Estimated by a model fitted to DFT

Q: What does ML-predicted r2SCAN+rVV10 give for Pm-3m NdZn(110)/P4<sub>2</sub>/mnm MgF<sub>2</sub>(110) (remark: this method failed a lab check: work of separation)?
A: The work of separation is 0.8 J/m².

Q: What does ML-predicted r2SCAN+rVV10 give for Cmcm Nb<sub>2</sub>B<sub>3</sub>(010)/Fm-3m SrTe(100) (remark: this method failed a lab check: work of separation)?
A: The work of separation is 1.2 J/m².

Q: What does ML-predicted r2SCAN+rVV10 give for R-3m Ti<sub>8</sub>C<sub>5</sub>(01-12)/I-42d AgGaSe<sub>2</sub>(101) (remark: this method failed a lab check: work of separation)?
A: The work of separation is 2.1 J/m².

Task: estimate the ML-predicted r2SCAN+rVV10 result for the TaB(101)–Na(110) interface (remark: this method has passed no lab check, and failed one on pairs that react).
Answer: work of separation 1.4 J/m²

Task: estimate the ML-predicted r2SCAN+rVV10 result for P4/mmm TaRu(101) on P63/mmc Ti2InN(0001).
Answer: work of separation 4.8 J/m²

Task: estimate the ML-predicted r2SCAN+rVV10 result for P6<sub>3</sub>/m Nb<sub>3</sub>Te<sub>4</sub>(10-10)/Fm-3m PbF<sub>2</sub>(111) (remark: this method failed a lab check: work of separation).
Answer: work of separation 0.8 J/m²

Q: What does ML-predicted r2SCAN+rVV10 give for Pm-3m HfIr<sub>3</sub>(111)/Pm-3m BaMoO<sub>3</sub>(111)?
A: The work of separation is 4.4 J/m².

Task: estimate the ML-predicted r2SCAN+rVV10 result for I-42m Cu<sub>2</sub>HgGeS<sub>4</sub>(001)/P-4m2 AlGaAs<sub>2</sub>(100) [zincblende (110)].
Answer: work of separation 0.6 J/m²

Task: estimate the ML-predicted r2SCAN+rVV10 result for I4/mmm Ba<sub>2</sub>HfS<sub>4</sub>(001)/I4/mmm Bi<sub>2</sub>O<sub>2</sub>Se(112).
Answer: work of separation 0.6 J/m²

Task: estimate the ML-predicted r2SCAN+rVV10 result for Pm-3m YZn(111)/Pnma ZrPtGe(001).
Answer: work of separation 3.4 J/m²

Task: estimate the ML-predicted r2SCAN+rVV10 result for P6/mmm ThIr<sub>5</sub>(0001)/I4/mcm RbN<sub>3</sub>(001) (remark: this method failed a lab check: work of separation).
Answer: work of separation 1 J/m²

Task: estimate the ML-predicted r2SCAN+rVV10 result for I4<sub>1</sub>/amd CaCrO<sub>4</sub>(100)/P-3m1 SnS<sub>2</sub>(0001).
Answer: work of separation 0.3 J/m²

Q: What does ML-predicted r2SCAN+rVV10 give for P6<sub>3</sub>/mmc WB<sub>2</sub>(0001)/Fddd RuAl<sub>2</sub>(001) (remark: this method failed a lab check: work of separation)?
A: The work of separation is 4.6 J/m².

Task: estimate the ML-predicted r2SCAN+rVV10 result for P6/mmm YGa<sub>2</sub>(10-11)/C2/m Nb<sub>6</sub>C<sub>5</sub>(021).
Answer: work of separation 2.5 J/m²

Q: What does ML-predicted r2SCAN+rVV10 give for R3m MoS<sub>2</sub>(0001)/P4<sub>2</sub>/mnm GeO<sub>2</sub>(110)?
A: The work of separation is 0.4 J/m².

Q: What does ML-predicted r2SCAN+rVV10 give for Fm-3m LaS(100)/F-43m BeS(100) (remark: this method failed a lab check: work of separation)?
A: The work of separation is 1.3 J/m².

Q: What does ML-predicted r2SCAN+rVV10 give for P6222 NbSi2(0001) on P63/mmc Ho(0001)?
A: The work of separation is 3.3 J/m².

Q: What does ML-predicted r2SCAN+rVV10 give for the SrMoO<sub>3</sub>(110)–Ca(111) interface (remark: this method has passed no lab check, and failed one on pairs that react)?
A: The work of separation is 1.9 J/m².

Task: estimate the ML-predicted r2SCAN+rVV10 result for Pt3Sn(111) on LaGaO3(100) (orthorhombic perovskite structure) (remark: this method failed a lab check: a work of adhesion's change between two substrates).
Answer: work of separation 1.2 J/m²

Task: estimate the ML-predicted r2SCAN+rVV10 result for P2<sub>1</sub>3 FeSi(100)/P4/nmm PrOCl(001).
Answer: work of separation 0.6 J/m²

Q: What does ML-predicted r2SCAN+rVV10 give for P6<sub>3</sub>/mmc Er(10-10)/Pm-3m SrHg(110)?
A: The work of separation is 1.6 J/m².

Q: What does ML-predicted r2SCAN+rVV10 give for Fd-3m PrPt<sub>2</sub>(110)/Pm-3m KHgF<sub>3</sub>(110) (remark: this method failed a lab check: work of separation)?
A: The work of separation is 3.2 J/m².

Task: estimate the ML-predicted r2SCAN+rVV10 result for Pm-3m TiTc(100)/Pnma TiSi(110).
Answer: work of separation 4.9 J/m²

Task: estimate the ML-predicted r2SCAN+rVV10 result for Cmcm CaTi<sub>2</sub>O<sub>4</sub>(001)/I4<sub>1</sub>md NbP(001).
Answer: work of separation 2.5 J/m²

Task: estimate the ML-predicted r2SCAN+rVV10 result for Pm-3m SrHg(100)/I-4 ZnIn<sub>2</sub>Se<sub>4</sub>(100) (remark: this method failed a lab check: work of separation).
Answer: work of separation 1.8 J/m²

Task: estimate the ML-predicted r2SCAN+rVV10 result for the KBr(110)–Ce(111) interface (remark: this method failed a lab check: a work of adhesion's change between two substrates).
Answer: work of separation 0.5 J/m²

Task: estimate the ML-predicted r2SCAN+rVV10 result for P42/mnm RuO2(100) on Pnma K2SO4(001) (remark: this method failed a lab check: work of separation).
Answer: work of separation 0.4 J/m²

Task: estimate the ML-predicted r2SCAN+rVV10 result for P4/mbm V<sub>3</sub>B<sub>2</sub>(100)/F-43m TbNiSb(110) (remark: this method failed a lab check: work of separation).
Answer: work of separation 3.2 J/m²

Task: estimate the ML-predicted r2SCAN+rVV10 result for Pnma Pd3B(001) on R-3m NaHF2(11-20) (remark: this method failed a lab check: work of separation).
Answer: work of separation 0.6 J/m²

Q: What does ML-predicted r2SCAN+rVV10 give for Fm-3m Ag(111)/C2/c BiVO<sub>4</sub>(110) (remark: this method failed a lab check: work of separation)?
A: The work of separation is 0.7 J/m².

Task: estimate the ML-predicted r2SCAN+rVV10 result for P6<sub>3</sub>/mmc Nb<sub>4</sub>AlC<sub>3</sub>(0001)/Pm-3m CoGa(110).
Answer: work of separation 4.3 J/m²

Task: estimate the ML-predicted r2SCAN+rVV10 result for Fm-3m NiSi<sub>2</sub>(111)/Immm Na<sub>2</sub>PtO<sub>2</sub>(001) (remark: this method failed a lab check: work of separation).
Answer: work of separation 0.6 J/m²